Surrogate-model predictions

crystal	method	remark	work of separation [J/m²]
cubic CoAl(110) covered by orthorhombic Ta5B6(010)	surrogate r2SCAN+rVV10	-	5.08
rhombohedral B(10-11) covered by hexagonal Hf(0001)	surrogate r2SCAN+rVV10	this method failed a lab check: work of separation	4.84
La(001) on TiO2(100) (rutile structure)	surrogate r2SCAN+rVV10	this method failed a lab check: a work of adhesion's change between two substrates	1.89
monoclinic In2Ge2O7(010) covered by rhombohedral YI3(0001)	surrogate r2SCAN+rVV10	-	0.33
cubic TiN(100) covered by cubic NiMnSb(110)	surrogate r2SCAN+rVV10	-	1.69
cubic LiBr(110) covered by tetragonal BaTiO3(100)	surrogate r2SCAN+rVV10	-	0.43
Fdd2 Au2O3(110) on R-3m NaInS2(10-14)	surrogate r2SCAN+rVV10	-	1.99
R-3m PtCoO2(0001) on P63/mmc Zr(10-10)	surrogate r2SCAN+rVV10	-	6.77